Neural-network predictions for known or invented materials (not simulated directly):

Crystal & Symmetry & Case & Method & Remark & E(0/-1) - E_VBM [eV] \\
\hline
Ge7B25 & P1 & Ge vacancy & ML-HSE & further charges may be stable & 1.28 \\
ZnAg2GeTe2Se2 & C2 & Zn vacancy & ML-r²SCAN+rVV10 with HSE06 band edges & further charges may be stable & 0.12 \\